A fitted model's guesses for known or invented materials:

ML-r2SCAN with HSE06 band edges gives Ni5Ga3 on AlGaAs2(001) (remark: this method failed a lab check) an electron barrier height of 0.9 eV. ML-r2SCAN with HSE06 band edges predicts that Nb3Ga on β-Ga2O3(100) (remark: this method failed a lab check) has an electron barrier height of 0.3 eV. ML-r2SCAN with HSE06 band edges predicts that a Ni₃Si/ZnO(10-10) Schottky contact (remark: this method failed a lab check) has an electron barrier height of 0.0 eV. ML-r2SCAN with HSE06 band edges predicts that a Tl/6H-SiC(000-1) Schottky contact (remark: this method failed a lab check) has an electron barrier height of 2.1 eV. ML-r2SCAN with HSE06 band edges gives a Pt₃Ga/O-terminated diamond(111) Schottky contact (remark: this method failed a lab check) an electron barrier height of 3.8 eV. ML-r2SCAN with HSE06 band edges predicts that TaAl3 on Si(001), with segregated Mo (remark: this method failed a lab check) has an electron barrier height of 0.4 eV. ML-r2SCAN with HSE06 band edges predicts that VCoSi on ZnO(000-1) (remark: this method failed a lab check) has an electron barrier height of 0.3 eV. ML-r2SCAN with HSE06 band edges predicts that a VPd₃/AlGaAs₂(001) Schottky contact (remark: this method failed a lab check) has an electron barrier height of 1.0 eV.